Output of a DFT surrogate for real and hypothetical materials (not calculations)

formula	symmetry	system	theory	result
melt-quenched amorphous strontium silicon scandium oxynitride (Si/(Sr+Si+Sc) = 0.27, Sc/(Sr+Si+Sc) = 0.11, N/(N+O) = 0.32)	-	-	an ML model of a learned potential	mass density 4.02 g cm⁻³
GaSeO4·5H2O	P-1	(011) surface	ML-r2SCAN+rVV10	valence band maximum below the vacuum level 6.98 eV
Ta7Si	Im-3m	-	ML-r²SCAN	E_form -0.09 eV/atom
Ba14Th3Cr7MoO44	C2/m	-	ML-r²SCAN	G 27.0 GPa